Values estimated by a neural network for real and hypothetical materials (not first-principles results):

| Crystal | Space group | Theory | Effective mass of holes [mₑ] |
|---|---|---|---|
| Y4InNi5Te3O25 | R3c | ML-r2SCAN+U | 5 |
| trigonal Cs2AgNpI6 | P-3m1 | ML-r2SCAN+U | 4 |